Machine-learning estimates, not calculations

Calculations on tetragonal BaS₃(100) on rhombohedral RbLuSe₂(11-20) with estimated r²SCAN+rVV10 yield a work of interfacial separation of 0.55 J/m^2.
Calculations on Im-3m Na(100) on Fm-3m Pb(111) with estimated r²SCAN+rVV10 yield a work of interfacial separation of 0.72 J/m^2.